Estimates for ideal, clean interfaces

ML-r2SCAN+rVV10 run on NbC(100)/Zr3GeO8(001) interface (remark: this method failed a lab check: work of separation) finished: ideal work of separation (W_sep) = 1.5 J m-2
ML-r2SCAN+rVV10 run on Hf5Al3N(10-10)/ScAl3(110) interface finished: ideal work of separation (W_sep) = 2.5 J m-2
ML-r2SCAN+rVV10 run on Ta5N6(0001)/TcP3(100) interface (remark: this method failed a lab check: work of separation) finished: ideal work of separation (W_sep) = 2.6 J m-2
ML-r2SCAN+rVV10 run on Fe(110)/AcH2(111) interface finished: ideal work of separation (W_sep) = 2.1 J m-2
ML-r2SCAN+rVV10 run on InTe(110)/SrTa2O6(100) interface (remark: this method failed a lab check: work of separation) finished: ideal work of separation (W_sep) = 0.6 J m-2
ML-r2SCAN+rVV10 run on Ru7B3(10-10)/SrCaSi(100) interface (remark: this method failed a lab check: work of separation) finished: ideal work of separation (W_sep) = 2.6 J m-2
ML-r2SCAN+rVV10 run on Mo3Ge(100)/SrSe(100) interface (remark: this method failed a lab check: work of separation) finished: ideal work of separation (W_sep) = 1.1 J m-2
ML-r2SCAN+rVV10 run on Co(0001)/Ta-ended Ta2B(001) (remark: this method has passed no lab check, and failed one on pairs that react) finished: separation work = 5.1 J m-2
ML-r2SCAN+rVV10 run on Ag(111)/Y-ended YB2(11−21) (remark: this method has passed no lab check, and failed one on pairs that react) finished: separation work = 1.6 J m-2
ML-r2SCAN+rVV10 run on R32 Ni3Se2(01-12) on Fm-3m Cu(100) finished: ideal work of separation (W_sep) = 1.5 J m-2
ML-r2SCAN+rVV10 run on ThP(100)/HfB2(10-11) interface finished: ideal work of separation (W_sep) = 2.1 J m-2
ML-r2SCAN+rVV10 run on Mo2B(101)/PbSe(110) interface (remark: this method failed a lab check: work of separation) finished: ideal work of separation (W_sep) = 2 J m-2